Learned estimates of DFT results for known or invented materials (not simulated directly):

Q: What does ML-r2SCAN+U and HSE06 give for MnLuBO5 (P21/c)?
A: The static dielectric constant is 13.

Q: What does ML-r2SCAN and r2SCAN+rVV10 give for Sc4Sb6Se15 (P212121)?
A: The static dielectric constant is 37.

Task: estimate the ML-r2SCAN result for YInWO6 (P42nm).
Answer: static dielectric constant 26

Task: estimate the ML-r2SCAN result for VKOBr4 (C2).
Answer: static dielectric constant 9

Q: What does ML-r2SCAN+rVV10 and PBEsol+U give for MnSn2P2Se6 (P21/c)?
A: The static dielectric constant is 29.

Q: What does ML-r2SCAN and r2SCAN+rVV10 give for POF3 (P1)?
A: The static dielectric constant is 3.6.

Q: What does ML-r2SCAN and r2SCAN+rVV10 give for Mg2Ga2PN5 (Pna21)?
A: The static dielectric constant is 9.

Q: What does ML-r2SCANh give for V2S5 (C2/c)?
A: The static dielectric constant is 22.